Estimated by a model fitted to DFT

Task: estimate the ML-r²SCAN+rVV10 result for an orthorhombic Cu₃Sn(100)/rhombohedral AgScO₂(0001) junction (remark: this method failed a lab check: work of separation).
Answer: W_sep 1.9 J/m^2

Task: estimate the ML-r²SCAN+rVV10 result for P-6m2 MoC(10-11) on Pmmn Ag3Sn(100).
Answer: W_sep 2.42 J/m^2